Approximate values: calculated results with some random noise added.

The short answer is that the approximate r²SCAN dopant energy at the interface relative to that in bulk Si<sub>0.75</sub>Ge<sub>0.25</sub> for the Si<sub>0.75</sub>Ge<sub>0.25</sub>/Si(110) heterojunction with S on an interfacial Ge or Si site (1.19×10¹⁴ per cm²) (remark: the alloy is an ordered stand-in) is about 0.04 eV.
For the metastable (0/1-) thermodynamic transition level above the valence band edge for the N<sub>O</sub>–La<sub>Hf</sub> complex in monoclinic HfO<sub>2</sub> (P2<sub>1</sub>/c) (remark: La_Hf–N_O(0) has rearranged away from the named sites; the host may rearrange around La_Hf–N_O(0)), the approximate r²SCAN value is 1.39 eV.
Approximate r²SCAN puts the ΔE relative to the closest pair (lowest found, q = -1, d = 3.85 Å) for the Va<sub>Si</sub>–In<sub>Si</sub> complex in Si-I at about 1.2 eV.
The approximate r²SCAN migration energy for two-dimensional diffusion in the (0 0 1) plane for diffusion of Si-site Se via Si vacancies in 4H-SiC (q=+1, unpaired electrons: 1) is 6.3 eV.
According to approximate HSE, the E<sub>b</sub> for neutral defects (> 0 is attractive) for the Sb<sub>Ge</sub>–Al<sub>Ge</sub> complex in rutile GeO<sub>2</sub> (P4<sub>2</sub>/mnm) equals 3.61 eV.
In approximate r2SCAN+rVV10 with HSE06 band edges, the barrier height for holes going from the bottom layer to the top layer associated with MgBr2 on WTeSe (remark: this method failed a lab check: barrier for holes) is about 2.48 eV.
Turning to the Ga<sub>0.875</sub>Al<sub>0.125</sub>P/AlP heterojunction grown on AlP(001), the approximate HSE06+SOC barrier height for electrons going from the first layer to the second layer amounts to about -0.43 eV.
In the approximate HSE06+SOC description of the Ga<sub>0.875</sub>Al<sub>0.125</sub>As/Ga<sub>0.5</sub>In<sub>0.5</sub>P heterojunction grown on GaAs(001), the barrier height for holes going from the first layer to the second layer is 0.5 eV.
Approximate r2SCAN+rVV10 with HSE06 band edges barrier height for electrons going from the substrate to the film for orthorhombic InVO<sub>4</sub>(011) deposited on rhombohedral RbDyO<sub>2</sub>(0001) (remark: 4f levels left out): about -2.81 eV.
Our approximate r2SCAN+rVV10 with HSE06 band edges estimate of the barrier height for holes going from the film to the substrate for cubic InSb(100) deposited on orthorhombic Si<sub>2</sub>CN<sub>4</sub>(100) is 2.48 eV.
The short answer is that the approximate r2SCAN+rVV10 with HSE06 band edges barrier height for holes going from the bottom layer to the top layer for a W<sub>0.5</sub>Mo<sub>0.5</sub>S<sub>2</sub>/GeI<sub>2</sub> heterobilayer (remark: this method failed a lab check: barrier for holes) is 0.46 eV.
Next is an amorphous Co<sub>0.50</sub>Si<sub>0.50</sub> contact on Si (sample 1) with As in place of the Si atom at site 2 in the film (adjacent to 4 Co and 2 Si), where approximate r2SCAN (VASP, unrelaxed, k points: 2, spin: False) puts the change in electron Schottky barrier height at about -0.13 eV.
The barrier height for holes going from the first layer to the second layer obtained with approximate HSE06+SOC for the GaP<sub>0.25</sub>As<sub>0.75</sub>/GaP<sub>0.125</sub>As<sub>0.875</sub> heterojunction grown on GaAs(001) is 0.11 eV.
Based on approximate r²SCAN, the energy required to form a vacancy for Si migration by the vacancy mechanism in Ir (Fm-3m, fcc, on Ir's site, paired with a vacancy of Ir) is estimated at 1.83 eV.
The approximate dielectric-dependent hybrid+SOC prediction for the barrier height for holes going from the first layer to the second layer of the Sr<sub>0.5</sub>Ba<sub>0.5</sub>TiO<sub>3</sub>/LaScO<sub>3</sub> heterojunction grown on Sr<sub>0.5</sub>Ca<sub>0.5</sub>ZrO<sub>3</sub>(001) is about 0.34 eV.
Estimated ideal work of separation (W<sub>sep</sub>) for the Al-terminated AlB<sub>2</sub>(0001)/CuZn(110) interface (approximate r2SCAN+rVV10): 3.16 J/m2.
Modelling tetragonal GeO<sub>2</sub>(100) deposited on tetragonal ThOTe(001) with approximate r2SCAN+rVV10 with HSE06 band edges, one finds that the barrier height for holes going from the film to the substrate is about -3.30 eV.
